non-crystalline Ga0.48In0.39Hf0.13Ox by ML-r2SCAN+rVV10 (remark: a learned potential made the glass) => density (d) 6.6 g/cm3
Tb5CSb3 in No. 193, V_Tb migration, path: the easiest by ML-r2SCAN on a learned potential's paths => activation energy for migration 1.7 eV
junction between In0.25Ga0.75N and In0.1875Ga0.8125N, pseudomorphic on AlN(0001) by ML-HSE06 + SOC (remark: this method failed a lab check) => E_c(In0.1875Ga0.8125N) - E_c(In0.25Ga0.75N) 0.1 eV
non-crystalline Ga–Si–Se (18 at.% Ga, 17 at.% Si and 65 at.% Se) by ML-r2SCAN+D3 (remark: a learned potential made the glass) => energy of formation per atom -0.5 eV atom⁻¹
Sb4AlN5 in P21, carriers: electrons by ML-HSE06 with spin-orbit coupling where it matters, over all directions => CBM effective mass 0.5 mₑ
Sr0.6La0.4O0.87N0.22/GaN heterojunction by ML-r2SCAN with hybrid band edges (remark: a learned potential made the glass; this method failed a lab check) => E_c(Sr0.6La0.4O0.87N0.22) - E_c(GaN) 0.4 eV
Ce3Th4Sn3N7 in No. 12 by ML-HSE06 => predicted bandgap 0.0 eV
SrGa4 in I4/mmm by ML-r2SCAN => plasma frequency 4.9 eV